Estimated by a model fitted to DFT

Calculations on I4/m Nb5Se4 (100) covered by P63/mmc MnSb (10-10) with estimated r2SCAN+rVV10 yield an ideal work of separation of 1 J m⁻².

With estimated r2SCAN+rVV10, we obtain for I4/mmm In(001) on P63/mcm Sc5Si3(0001) an ideal work of separation of 2.2 J m⁻².

Calculations on Fd-3m ZnAl2O4 (100) covered by R-3c Zr3O (10-11) with estimated r2SCAN+rVV10 (remark: this method failed a lab check: work of separation) yield an ideal work of separation of 3.5 J m⁻².

With estimated r2SCAN+rVV10, we obtain for C2/m CoGe(110) on P4/mmm FePt(001) an ideal work of separation of 3.9 J m⁻².

With estimated r2SCAN+rVV10, we obtain for Pmmn RuB2 (110) covered by P63/mmc Mg (10-10) an ideal work of separation of 2.6 J m⁻².

Calculations on R-3m BaTiF6 (01-12) covered by Cmcm HfGe2 (010) with estimated r2SCAN+rVV10 (remark: this method failed a lab check: work of separation) yield an ideal work of separation of 0.8 J m⁻².

Calculations on Pm-3n W(110) on Pm-3m Cu3Au(110) with estimated r2SCAN+rVV10 yield an ideal work of separation of 4.4 J m⁻².

With estimated r2SCAN+rVV10, we obtain for P3121 Te (10-10) covered by Fm-3m SrSe (100) an ideal work of separation of 0.4 J m⁻².

With estimated r2SCAN+rVV10, we obtain for I4/mmm SnF4 (001) covered by P6/mmm ScB2 (10-11) (remark: this method failed a lab check: work of separation) an ideal work of separation of 2 J m⁻².

With estimated r2SCAN+rVV10, we obtain for R-3m KNdTe2 (10-14) covered by F-43m CdTe (110) an ideal work of separation of 0.4 J m⁻².

Calculations on I-4 ZnGa2Te4 (100) covered by R-3m LaCuO2 (01-12) with estimated r2SCAN+rVV10 yield an ideal work of separation of 0.3 J m⁻².

With estimated r2SCAN+rVV10, we obtain for R-3m Sr3P2O8 (0001) covered by P2/c InNbO4 (010) an ideal work of separation of 1.1 J m⁻².